Please note that all values here are machine-learned estimates of the indicated method's results, not actual calculations or measurements. Some random noise has been added.

[surrogate HSE06] The pair dissociation energy (energy needed to split the neutral pair into isolated neutral defects) for an extra Ta atom between lattice sites and a single P atom replacing Ge side by side in SiGe, ordered as zinc blende (the real alloy is random) is 0.6 eV.
Result for a monovacancy with two B and one In substituted in its first shell in silicon, surrogate HSE06 level, total association energy (energy released when the vacancy and all dopants come together, all species neutral): 3.2 eV.
As for the W-on-Ge substitution and substitutional Br on the Si site side by side in SiGe, the neutral complex binding energy with surrogate HSE06 comes out at about 1.2 eV.
Modelling SiGe, ordered as zinc blende (the real alloy is random) with As occupying one Si site sitting right next to the Pd_Ge substitutional defect (remark: all defects neutral) with surrogate HSE06, one finds that the binding energy is 1.6 eV.
Applied to one O atom in place of a host Ge atom directly beside a single Ga atom replacing Ge in Ge (remark: all defects neutral), surrogate HSE06 gives the defect-pair binding energy as 1.0 eV.
For an extra Ni atom between lattice sites held at a monovacancy with one S substituted in its first shell in Ge (Fd-3m) (remark: all defects neutral), the stepwise interstitial binding energy expected from surrogate HSE06 is about 2.9 eV.
The surrogate HSE06 functional places the neutral-state binding energy for a defect pair in SiGe with the Sc_i defect next to Co on the Ge sublattice at 2.35 eV.
We report the surrogate HSE06 binding energy (drop in energy from two distant neutral defects to one neutral pair) for a pair of adjacent defects in Si comprising Ru on a host lattice site and one Zr atom in an interstitial position as 2.1 eV.
We report the surrogate HSE06 capture energy (drop in energy on adding one neutral interstitial to the neutral cluster) for an extra Fe atom between lattice sites trapped by a vacant site bordered by three Al in substitutional positions in germanium as about 2.4 eV.
Note on Li occupying one Si site immediately neighbouring a single O interstitial in SiGe: neutral complex binding energy with surrogate HSE06 is 1.0 eV.
The surrogate HSE06 data give the pairing energy (isolated neutral defects minus neutral pair, positive if bound) for the F_i defect with interstitial B as its nearest neighbour in germanium as about 1.6 eV.
The surrogate HSE06 result for the defect-defect binding energy of the nearest-neighbour pair of W on a host lattice site and a substitutional Ru atom in Ge (Fd-3m) (remark: all defects neutral) is 1.1 eV.
Modelling S substituting for Si adjacent to interstitial Pt in SiGe, ordered as zinc blende (the real alloy is random) with surrogate HSE06, one finds that the neutral-state binding energy is 1.41 eV.
Evaluating the pairing energy (isolated neutral defects minus neutral pair, positive if bound) for one Ru atom in place of a host Ge atom and Mo occupying one Ge site on neighbouring sites in Ge (Fd-3m) with surrogate HSE06 gives 1.4 eV.
If surrogate HSE06 is used for a pair of adjacent defects in Ge (Fd-3m) comprising substitutional Se on the Ge site and the N_i defect (remark: all defects neutral), the resulting pair binding energy is about 1.7 eV.
For the interstitial detachment energy (cost of moving the added interstitial far from the cluster, all species neutral) for the Pd interstitial trapped by a dopant-vacancy complex of composition SiV in germanium, the surrogate HSE06 value is 3.70 eV.
For the pair stabilization energy (energy saved by combining two neutral defects into a neutral complex) of an interstitial Pd atom and the vanadium-on-Si substitution side by side in Si (Fd-3m), surrogate HSE06 yields 1.9 eV.
